Estimates for ideal, clean interfaces

* Fm-3m TiN(100) on P6/mmm HfB2(10-11): ML-estimated r²SCAN+rVV10 work of separation 2 J/m²